Y2O3 (Ia-3), Mn on Y's site; ML-HSE06 hybrid DFT (remark: further charges may be stable); (1-/0) thermodynamic transition level above the valence band edge 2.62 eV